ML estimates for known or invented materials (not simulated directly)

With ML-r2SCAN meta-GGA, we obtain for NbPd₆Al(110) [#123] a WF of 4.40 eV. Calculations on Cr3RhC [Imma] with ML-r2SCAN meta-GGA yield an estimated band gap of 0.00 eV. Calculations on a solid solution of bromine in molybdenum at a temperature of 750 K with ML-r2SCAN meta-GGA yield a ΔG_seg (bulk → GB) of -1.72 eV. With ML-r2SCAN meta-GGA, we obtain for Fr2TlRuF6 [Fm-3m] a me* of 25.9 m_0. Calculations on amorphous Te19Si9Ag3Se69 with ML-r2SCAN+rVV10 (remark: a learned potential made the glass) yield an elastic modulus (E) of 15.6 GPa. Calculations on a Li₂O (111) [Fm-3m]/Cu₂O (111) [Pn-3m] junction with ML-r2SCAN+rVV10 (remark: this method failed a lab check) yield a separation work of 0.96 J/m². With ML-r2SCAN with HSE06 band edges, we obtain for NiZn on AlGaN2(000-1) (remark: this method failed a lab check) an n-SBH of 2.40 eV. With ML-RPBE, we obtain for La₉C₅₆(010) [#26] a RPBE adsorption energy of N of 0.05 eV. Calculations on ZnBe₃Se₃S(010) [#31] with ML-r2SCAN+rVV10 yield a valence band maximum below the vacuum level of 6.29 eV. With ML-r2SCAN+rVV10, we obtain for the Ca (111)–ThO₂ (111) (fluorite type) interface (remark: this method failed a lab check) an ideal work of separation (W_sep) of 0.77 J/m². Calculations on SrInGa [P4/nmm] with ML-r2SCAN meta-GGA yield an E_form of -0.54 eV/atom. Calculations on Hg₃F₁₀ [#1] with ML-HSE06 hybrid DFT yield an estimated band gap of 1.55 eV. With ML-r2SCAN+rVV10 with HSE06 band edges, we obtain for a film of NdN (100) [Fm-3m] on ThOS (001) [P4/nmm] (remark: 4f levels left out) an Ev(NdN) - Ev(ThOS) of 1.78 eV. With ML-r2SCAN+rVV10, we obtain for amorphous Ge18As12Se70 (remark: a learned potential made the glass) a formation energy per atom (E_form) of -0.11 eV/atom. Calculations on melt-quenched amorphous Si-Zr-Al-O-N (cation ratio Si:Zr:Al = 57:25:18, N/(N+O) = 0.38) with ML-r2SCAN+rVV10 (remark: a learned potential made the glass) yield a formation energy per atom (E_form) of -2.38 eV/atom. With ML-r2SCAN meta-GGA, we obtain for crystalline Ti₃Nb deposited on a-Al₂O₃, with 4.5 O/nm² at the interface (remark: a learned potential made the glass; this method failed a lab check) an effective work function (EWF) of 3.78 eV. Calculations on Na2LaO(PO4) [Pna21] with ML-r2SCAN meta-GGA yield an E_form of -2.83 eV/atom. Calculations on Au₂Se₃ (gold(III) selenide) [#43] with ML-r2SCAN meta-GGA yield an E_form of 0.00 eV/atom. With ML-r2SCAN meta-GGA, we obtain for Ag₂AcScO₄ [#2] a high-frequency dielectric constant ε∞ of 4.91. With ML-r2SCAN meta-GGA, we obtain for the interface between CrSi and Si (100), with interfacial C an interfacial energy σ of 1.70 J/m². With ML-r2SCAN+rVV10, we obtain for Al3Sc(111) on YVO4(110) (zircon structure) (remark: this method failed a lab check) an ideal work of separation (W_sep) of 1.08 J/m². With ML-HSE06, on the structure from r2SCAN+U, we obtain for Li₂CeMnO₄ [#119] a high-frequency dielectric constant ε∞ of 4.69. Calculations on I4/mcm Ba3TiS5(001) on Fm-3m Fe3Si(111) with ML-r2SCAN+rVV10 (remark: this method failed a lab check) yield a separation work of 1.54 J/m². Calculations on amorphous Si65Al22N13 oxynitride with 42% N with ML-r2SCAN+rVV10 (remark: a learned potential made the glass) yield an elastic modulus (E) of 164 GPa. Calculations on Ni7Cu2 [P-31m] with ML-r2SCAN meta-GGA yield a bulk elastic modulus of 206 GPa. With ML-r2SCAN meta-GGA, we obtain for Sr2Hf3O8 [C2/m] a high-frequency dielectric constant ε∞ of 3.55. Calculations on La₇SiBi₉O₂₂(20-3) [#12] with ML-r2SCAN meta-GGA yield a surface formation energy of 0.48 J/m². With ML-r2SCAN meta-GGA, we obtain for TaNbPtP [#11] a bulk elastic modulus of 231 GPa. Calculations on Ti₂Fe₂Ir₂YB₂ [#162] with ML-r2SCAN meta-GGA yield an estimated band gap of 0.00 eV. Calculations on the neutral phosphorus vacancy (V(P)) in Ba₂₁P₄S₁₄ [#12] (phosphorus chemical potential at its upper limit) with ML-r2SCAN+rVV10 yield a formation enthalpy of 3.24 eV. Calculations on Fr₃AlO₃ [#12] (at 300 kelvin) with ML-r2SCAN meta-GGA yield an isotopically pure lattice thermal conductivity of 0.72 W/m-K. With ML-r2SCAN meta-GGA, we obtain for Hf₂RhAl₃(21-30) [#194] a WF of 3.99 eV.